crystal; symmetry; method; result
CsPd2As2; Pnma; ML-r2SCAN; Debye temperature 175 K
WNiO3; #167; ML-r2SCAN; interband ε2 (2 eV) 4.32
InNaTeS; #24; ML-r2SCAN+rVV10; hole mass (along c) 0.68 m_e
PtAgGa4Y6; #121; ML-r2SCAN; states at Fermi level 0.547 per eV per atom
Ir4PtRhSc2; #38; ML-r2SCAN; reflectance (633 nm) 62.5 %
Pb2AgCsCl6; #146; ML-r2SCAN+rVV10 shifted to the HSE06 gap; Abbe number 18.2
TiZn3O4Cl2; #14; ML-r2SCAN shifted to the HSE06 gap; predicted onset above band gap 0.197 eV
NaCuPaS3; Cmcm; ML-r2SCAN; universal anisotropy index 2.85
SeS7; P-1; ML-r2SCAN+rVV10; minimum lattice thermal conductivity 0.407 W/(m K)
BiBaO2Br; #62; ML-r2SCAN+rVV10; electron density of states mass 1.93 m_e
RuZn2Ge; P63/mmc; ML-r2SCAN; resistivity times mean free path along worst axis 17.5 ×10⁻¹⁶ Ω m²
ZnCa5Se6; #12; ML-r2SCAN shifted to the HSE06 gap; birefringence at 589 nm 0.0045